Surrogate-model predictions

Within surrogate r2SCAN+rVV10, Ir3Si(001) with a NdHg(110) overlayer is found to have a work of separation of 3.63 J/m².
Within surrogate r2SCAN+rVV10, Ag2ZnSiS4(010) with a Ba3SnO(111) overlayer (remark: this method failed a lab check: work of separation) is found to have a work of separation of 1.43 J/m².
Ba2ZnSb2(010) with a hexagonal CdSe(10-10) overlayer was studied in surrogate r2SCAN+rVV10, where its work of separation equals 0.63 J/m².
Within surrogate r2SCAN+rVV10, Zr(0001)/monazite-structured LaPO4(001) (remark: this method failed a lab check: a work of adhesion's change between two substrates) is found to have a work of separation of 1.5 J/m².
In(101) with a Ti5Se4(100) overlayer was studied in surrogate r2SCAN+rVV10, where its work of separation equals 0.92 J/m².
MgAu(111) with a Co2B(101) overlayer was studied in surrogate r2SCAN+rVV10, where its work of separation equals 2.65 J/m².
Within surrogate r2SCAN+rVV10, LaOF(100) with a TiSi2(010) [Fddd] overlayer (remark: this method failed a lab check: work of separation) is found to have a work of separation of 1.03 J/m².
BaO(100) with a Rh(110) overlayer was studied in surrogate r2SCAN+rVV10 (remark: this method failed a lab check: work of separation), where its work of separation equals 1.84 J/m².
Within surrogate r2SCAN+rVV10, Ba2TiO4(001) with a Nb2C(201) overlayer (remark: this method failed a lab check: work of separation) is found to have a work of separation of 1.9 J/m².
Within surrogate r2SCAN+rVV10, Pt(111)/anti-anatase-structured Mo2N(001) (remark: this method has passed no lab check, and failed one on pairs that react) is found to have a work of separation of 3.97 J/m².
Within surrogate r2SCAN+rVV10, Nb5Te4(100) with a LiGa(111) overlayer is found to have a work of separation of 0.4 J/m².
Pb(111) with a LaGa2(0001) overlayer was studied in surrogate r2SCAN+rVV10, where its work of separation equals 1.8 J/m².
Im-3m V(100) on Fm-3m CeO2(110) was studied in surrogate r2SCAN+rVV10 (remark: this method failed a lab check: work of separation), where its work of separation equals 2.95 J/m².
Mg(0001)/orthorhombic perovskite-structured CaZrO3(001) was studied in surrogate r2SCAN+rVV10 (remark: this method failed a lab check: a work of adhesion's change between two substrates), where its work of separation equals 0.95 J/m².
Within surrogate r2SCAN+rVV10, InP(110) with a Lu2Sn2O7(110) overlayer is found to have a work of separation of 0.92 J/m².
GaS(0001) with an Ir4Si5(10-1) overlayer was studied in surrogate r2SCAN+rVV10 (remark: this method failed a lab check: work of separation), where its work of separation equals 0.62 J/m².